Surrogate-model predictions

crystal, symmetry, case, method, "binding energy (neutral pair from neutral constituents, > 0 is attractive) [eV]"
4H-silicon carbide, P6_3mc, complex of a Co interstitial defect and Cl replacing C (Co_i–Cl_C), surrogate HSE06, 1.37